Calculated results with some random noise added

Within approximate hybrid DFT (HSE06), the Hf-N pair (Hf_Ge–N_O) in alpha-quartz GeO₂ (space group P3₁21) is found to have an E_bind for neutral pair from neutral constituents (> 0 is attractive) of 0.26 eV.
Within approximate hybrid DFT (HSE06), the S-F pair (S_O–Fᵢ) in quartz (SiO₂) (space group P3₂21) (remark: F_i can rearrange into a lower defect) is found to have an E_bind for S_O[+] + Fᵢ[0] ⇌ (S_O-Fᵢ)[+] (> 0 is attractive) of 2.94 eV.
Within approximate hybrid DFT (HSE06), the Au-Cr pair (Au_Si–Crᵢ) in Si is found to have an E_bind for Au_Si[-] + Crᵢ[+] ⇌ (Au_Si-Crᵢ)[0] (> 0 is attractive) of 1.63 eV.
Within approximate hybrid DFT (HSE06), In on Ga's site next to Li on Ga's site in β-Ga2O3 (space group C2/m) is found to have an E_bind for In_Ga[0] + Li_Ga[0] ⇌ (In_Ga-Li_Ga)[0] (> 0 is attractive) of 0.22 eV.
The Ga-Mg pair (Ga_Si–Mg_Si) in 4H-SiC (space group P6₃mc) was studied in approximate hybrid DFT (HSE06), where its E_bind for Fermi level in the middle of the gap (> 0 is attractive) equals -0.43 eV.
Ti on Al's site next to Zn on Al's site in wurtzite AlN (space group P63mc) was studied in approximate hybrid DFT (HSE06), where its E_bind for Fermi level in the middle of the gap (> 0 is attractive) equals 0.79 eV.
Within approximate hybrid DFT (HSE06), the La-Y pair (La_Al–Y_Al) in corundum (Al₂O₃) (remark: some electrons of La_Al–Y_Al(-2) may be the host's own) is found to have an E_bind for La_Al[0] + Y_Al[0] + 2 e⁻ ⇌ (La_Al-Y_Al)[2-] (> 0 is attractive) of 0.76 eV.
The Al-Si pair (Al_C–Si_C) in diamond (C) was studied in approximate hybrid DFT (HSE06), where its E_bind for Al_C[0] + Si_C[0] ⇌ (Al_C-Si_C)[0] (> 0 is attractive) equals -1.16 eV.
The Cu-Li pair (Cu_Zn–Liᵢ) in ZnO was studied in approximate hybrid DFT (HSE06), where its E_bind for Cu_Zn[0] + Liᵢ[+] + e⁻ ⇌ (Cu_Zn-Liᵢ)[0] (> 0 is attractive) equals 1.29 eV.
Within approximate hybrid DFT (HSE06), Hf on Si's site next to Mg on Si's site in β-Si3N4 (space group P63/m) (remark: the host may rearrange around Hf_Si–Mg_Si(+1)) is found to have an E_bind for Hf_Si[0] + Mg_Si[0] + h⁺ ⇌ (Hf_Si-Mg_Si)[+] (> 0 is attractive) of 0.49 eV.
Within approximate hybrid DFT (HSE06), the Ca-vacancy pair (Ca_Ga–V_N) in GaN is found to have an E_bind for Fermi level in the middle of the gap (> 0 is attractive) of 1.64 eV.
The Lu-vacancy pair (Lu_Hf–V_O) in monoclinic HfO₂ (space group P2₁/c) was studied in approximate hybrid DFT (HSE06), where its E_bind for Fermi level at the host's own trapped hole's level (> 0 is attractive) equals -0.17 eV.
The F-F pair (F_O–F_O) in ZnGaInO₄ (space group P2/m) (ordered arrangement of the alloy atoms) was studied in approximate hybrid DFT (HSE06), where its E_bind for F_O[+] + F_O[+] ⇌ (F_O-F_O)[2+] (> 0 is attractive) equals -0.09 eV.
The C-P pair (C_Si–P_Ge) in zincblende Si₀.₅Ge₀.₅ (space group F4̄3m) (ordered arrangement of the alloy atoms) was studied in approximate hybrid DFT (HSE06) (remark: C_Si–P_Ge(-1) can rearrange into a lower defect; C_Si(0) can rearrange into a lower defect), where its E_bind for C_Si[0] + P_Ge[+] + 2 e⁻ ⇌ (C_Si-P_Ge)[-] (> 0 is attractive) equals -0.45 eV.
The Ga-Nb pair (Ga_Sn–Nb_Sn) in tetragonal rutile SnO₂ was studied in approximate hybrid DFT (HSE06), where its E_bind for Fermi level at the conduction band minimum (> 0 is attractive) equals 0.68 eV.
Within approximate hybrid DFT (HSE06), the Te-vacancy pair (Te_As–V_As) in GaAs (remark: Te_As–v_As can rearrange into a lower defect; v_As can rearrange into a lower defect) is found to have an E_bind for Fermi level at the valence band maximum (> 0 is attractive) of -0.24 eV.
Within approximate hybrid DFT (HSE06), the N-Sn pair (N_P–Sn_In) in InP is found to have an E_bind for Fermi level in the middle of the gap (> 0 is attractive) of -0.03 eV.
Within approximate hybrid DFT (HSE06), the Sr-vacancy pair (Sr_La–V_O) in hexagonal La₂O₃ is found to have an E_bind for Fermi level in the middle of the gap (> 0 is attractive) of 0.42 eV.
Bi on Ge's site next to a vacancy of Ge in diamond-cubic Ge (space group Fd-3m) was studied in approximate hybrid DFT (HSE06), where its E_bind for Fermi level in the middle of the gap (> 0 is attractive) equals 1.83 eV.
Within approximate hybrid DFT (HSE06), the Be-vacancy pair (Be_B–V_N) in h-BN (space group P6₃/mmc) is found to have an E_bind for Be_B[-] + V_N[-] ⇌ (Be_B-V_N)[2-] (> 0 is attractive) of 0.87 eV.
The La-Sc pair (La_Hf–Sc_Hf) in ordered Hf₀.₅Zr₀.₅O₂ (space group Pc) (ordered arrangement of the alloy atoms) was studied in approximate hybrid DFT (HSE06) (remark: the host may rearrange around La_Hf–Sc_Hf(+1); the host may rearrange around La_Hf(+1)), where its E_bind for La_Hf[+] + Sc_Hf[0] ⇌ (La_Hf-Sc_Hf)[+] (> 0 is attractive) equals 0.83 eV.
Within approximate hybrid DFT (HSE06), an arsenic–indium divacancy (V_As–V_In) in CuAu-type In₀.₅Ga₀.₅As (ordered arrangement of the alloy atoms) (remark: v_In can rearrange into a lower defect) is found to have an E_bind for V_As[+] + V_In[0] ⇌ (V_As-V_In)[+] (> 0 is attractive) of 1.69 eV.
Within approximate hybrid DFT (HSE06), the vacancy-H pair (V_O–Hᵢ) in rhombohedral AlLaO₃ (remark: the atom fills the vacancy) is found to have an E_bind for Fermi level at the conduction band minimum (> 0 is attractive) of 1.71 eV.
The N-Zn pair (N_O–Zn_Cu) in cuprite Cu₂O was studied in approximate hybrid DFT (HSE06), where its E_bind for neutral pair from neutral constituents (> 0 is attractive) equals 1.38 eV.
Within approximate hybrid DFT (HSE06), the Al-Ti pair (Al_Si–Ti_Hf) in zircon-type HfSiO₄ is found to have an E_bind for Al_Si[-] + Ti_Hf[2-] ⇌ (Al_Si-Ti_Hf)[3-] (> 0 is attractive) of -0.63 eV.
Within approximate hybrid DFT (HSE06), the O-O pair (Oᵢ–Oᵢ) in cubic Y₂O₃ is found to have an E_bind for Oᵢ[+] + Oᵢ[+] ⇌ (Oᵢ-Oᵢ)[2+] (> 0 is attractive) of -0.08 eV.